Fe$_2$Pt$_5$Rh$_5$ (No. 18) was studied in ML-PBEsol, where its ρ(300 K) equals 28.4 μΩ-cm.